# Approximate values from a learned model for real and hypothetical materials

ML-HSE06 with spin–orbit coupling predicts that the In₀.₃₁₂₅Ga₀.₆₈₇₅As₀.₇₅Sb₀.₂₅/InP₀.₉₃₇₅As₀.₀₆₂₅ heterojunction grown on InP(001) (remark: this method failed a lab check) has a valence-band edge of In₀.₃₁₂₅Ga₀.₆₈₇₅As₀.₇₅Sb₀.₂₅ above that of InAs₀.₀₆₂₅P₀.₉₃₇₅ of 0.67 eV.